Properties predicted by machine learning for materials that may not exist (not simulated directly).

crystal  symmetry  functional  result
Tm3La13O24  C2, #5  ML-r2SCAN and HSE06  maximum longitudinal piezoelectric strain constant 0.6 pC/N
C13H10F2N2S3  P-1  ML-r2SCAN with spin–orbit coupling  spin-splitting energy ΔE (VB) 0.00 meV